Q: What does ML-r2SCAN+D3 give for amorphous Ga30Te22Se48 (remark: a learned potential made the glass)?
A: The predicted energy gap excluding band tails is 1.42 eV.

Q: What does ML-r2SCAN+D3 give for amorphous As33Ge24S39Se4 (remark: a learned potential made the glass)?
A: The predicted energy gap excluding band tails is 1.68 eV.